Estimated by a model fitted to DFT

{"compound": "α-quartz SiO2", "space_group": "P3221", "system": "Be on Si's site next to Mg on Si's site", "method": "ML-predicted hybrid DFT (HSE06)", "remark": "shallow levels aren't counted", "transition level above valence band (-3/-4) [eV]": 5.02}
{"compound": "monoclinic hafnia", "space_group": "P21/c", "system": "Y-B pair (Y_Hf–B_Hf)", "method": "ML-predicted hybrid DFT (HSE06)", "remark": "shallow levels aren't counted", "transition level below conduction band (+1/0) [eV]": 5.18}
{"compound": "silicon carbide", "space_group": "F-43m", "system": "Ru diffusing interstitially, 3C, q=+1", "method": "ML-DFT (r2SCAN)", "migration barrier [eV]": 2.13}
{"compound": "wurtzite GaN", "space_group": "P63mc", "system": "Cd on Ga's site next to Hf on Ga's site", "method": "surrogate hybrid DFT (HSE06)", "remark": "shallow levels aren't counted", "transition level above valence band (+1/0) [eV]": 0.07}
{"compound": "beta-gallium(III) oxide", "space_group": "C2/m", "system": "Li-Ti pair (Li_i–Ti_Ga)", "method": "ML-estimated hybrid DFT (HSE06)", "binding energy (positive if they attract) (between neutral defects) [eV]": 0.03}
{"compound": "alpha-Al2O3", "space_group": "R-3c", "system": "Fe on Al's site next to interstitial Mn", "method": "surrogate hybrid DFT (HSE06)", "remark": "shallow levels aren't counted", "transition level above valence band (+1/0) [eV]": 3.96}
{"compound": "ordered Hf0.5Zr0.5O2", "space_group": "Pc", "system": "Be-Mg pair (Be_i–Mg_Hf), chemically ordered alloy", "method": "ML-estimated hybrid DFT (HSE06)", "binding energy (positive if they attract) (Mg_Hf(-2) + Be_i(0) → Mg_Hf–Be_i(-2)) [eV]": 0.39}